Estimates, from a fitted model

ML-estimated room-temperature thermal conductivity [W/(cm K)]:
Hf3Ni3Bi4, 0.023
Zn0.95Be0.05Se, 0.074
KCaH2C3O7, 0.017
NaBaF3, 0.027
Ni2PtO4 [Cmmm], 0.09
SrCuB2S5, 0.015
Cd0.07Hg0.93Te, 0.011
ScGaS3, 0.033
Dy2S0.6O2.4, 0.060
PdC, 0.26
TaGaFe2, 0.15
Li2YLuH8, 0.033
SrTb2Te4, 0.011
Sb2Te1.84Se1.16, 0.010
Cd0.62Sr0.38F2, 0.020
SbH5, 0.035
Ge3N3.41S0.3O0.22 [Fd-3m], 0.14
F21Rb7SrZr3, 0.011
SrAg2SnSe4, 0.0049
Gd0.1Dy0.9Bi2IO4 [P4/mmm], 0.013
NaAg5Te3, 0.0022
TlBi0.64Sb0.36Te2, 0.0079
MnNiO2, 0.10
Cd2.9In0.1As2, 0.013